Estimated by a model fitted to DFT

ML-estimated HSE06 gives P replacing a C atom beside substitutional La on the Si sublattice in 4H-SiC (P63mc) a charge-conserving binding energy for La_Si(0) + P_C(+1) → La_Si–P_C(+1) of 0.2 eV.
ML-estimated HSE06 predicts that a substitutional vanadium atom complexed with Co at an interstitial site in carbon (C) (Fd-3m) has a binding energy (positive if they attract) (Fermi level at the conduction band's bottom) of 1.51 eV.